Rough figures, taken from calculations and perturbed at random

{"formula": "4H-silicon carbide", "sg": "P6_3mc", "case": "substitutional vanadium on the Si site complexed with a Si antisite on the C site", "xc": "approximate HSE06", "Eb (neutral defects, positive means attraction) [eV]": 0.8}
{"formula": "Hf0.5Zr0.5O2 in hafnia's polar orthorhombic form, with Hf and Zr in alternate (001) planes", "case": "V_O defect next to the Al-on-Zr substitution", "xc": "approximate HSE06", "binding energy (positive if they attract) (Al_Zr(-1) + v_O(+2) → Al_Zr–v_O(+1)) [eV]": 1.02}
{"formula": "monoclinic HfO2", "case": "tin replacing a hafnium atom next to an oxygen atom at an interstitial site", "xc": "approximate HSE06", "binding energy of the complex formed via Sn_Hf(0) + O_i(+1) → Sn_Hf–O_i(+1) [eV]": 0.51}
{"formula": "wurtzite GaN", "sg": "P63mc", "case": "complex of Mn in place of one Ga atom and a Be interstitial", "xc": "approximate HSE06", "binding energy (attraction positive) for Mn_Ga(0) + Be_i(+2) → Mn_Ga–Be_i(+2) [eV]": 0.51}
{"formula": "monoclinic ZrO2", "case": "single Sc atom replacing Zr paired with the V_O defect at nearest-neighbour distance", "xc": "approximate HSE06", "binding energy (positive if they attract) (Sc_Zr(0) + v_O(+2) → Sc_Zr–v_O(+2)) [eV]": 0.13}
{"formula": "zinc-blende GaAs", "case": "N on As's site next to a vacancy of As", "xc": "approximate HSE06", "remark": "N_As–v_As can rearrange into a lower defect; v_As can rearrange into a lower defect", "defect-pair binding energy for N_As(0) + v_As(-1) → N_As–v_As(-1) [eV]": 0.15}
{"formula": "alpha-quartz SiO2", "sg": "P3221", "case": "substitutional S on the O site directly beside Hf on the Si sublattice", "xc": "approximate HSE06", "binding energy when E_F lies at mid-gap [eV]": -0.08}